Estimated by a model fitted to DFT

Q: What does estimated r2SCAN+rVV10 give for the Cr<sub>3</sub>C<sub>2</sub>(001) [Pnma]/CdF<sub>2</sub>(110) [Fm-3m] interface (remark: this method failed a lab check: work of separation)?
A: The work of separation (WoS) is 1.87 J m⁻².

Task: estimate the estimated r2SCAN+rVV10 result for the LiGa(111) [Fd-3m]/LaMg<sub>3</sub>(110) [Fm-3m] interface.
Answer: work of separation (WoS) 1.24 J m⁻²

Task: estimate the estimated r2SCAN+rVV10 result for Cmcm ZrSi(111) on P6/mmm TaB2(10-11).
Answer: work of separation (WoS) 2.45 J m⁻²

Task: estimate the estimated r2SCAN+rVV10 result for the NbB(111) [Cmcm]/CuInS<sub>2</sub>(101) [I-42d] interface (remark: this method failed a lab check: work of separation).
Answer: work of separation (WoS) 1.92 J m⁻²

Q: What does estimated r2SCAN+rVV10 give for R-3m Ti8C5(01-12) on Cmc21 MoP2(010)?
A: The work of separation (WoS) is 2.38 J m⁻².

Q: What does estimated r2SCAN+rVV10 give for the CaSe(100) [Fm-3m]/CuAlO<sub>2</sub>(01-12) [R-3m] interface?
A: The work of separation (WoS) is 0.55 J m⁻².

Task: estimate the estimated r2SCAN+rVV10 result for the In(101) [I4/mmm]/Co<sub>2</sub>AlSi<sub>2</sub>(0001) [P-3m1] interface.
Answer: work of separation (WoS) 1.54 J m⁻²

Q: What does estimated r2SCAN+rVV10 give for the HfMo<sub>2</sub>(100) [Fd-3m]/Fe<sub>4</sub>N(100) [Pm-3m] interface?
A: The work of separation (WoS) is 4.98 J m⁻².

Q: What does estimated r2SCAN+rVV10 give for the CsN<sub>3</sub>(100) [I4/mcm]/CaI<sub>2</sub>(0001) [P-3m1] interface?
A: The work of separation (WoS) is 0.18 J m⁻².

Task: estimate the estimated r2SCAN+rVV10 result for the MoP(10-11) [P-6m2]/ZrMo<sub>2</sub>(110) [Fd-3m] interface.
Answer: work of separation (WoS) 4.47 J m⁻²

Task: estimate the estimated r2SCAN+rVV10 result for the Pb(100) [Fm-3m]/InP(110) [F-43m] interface (remark: this method failed a lab check: work of separation).
Answer: work of separation (WoS) 0.68 J m⁻²

Q: What does estimated r2SCAN+rVV10 give for the Nb<sub>5</sub>Si<sub>3</sub>(101) [I4/mcm]/CuAu<sub>3</sub>(111) [Pm-3m] interface?
A: The work of separation (WoS) is 3.07 J m⁻².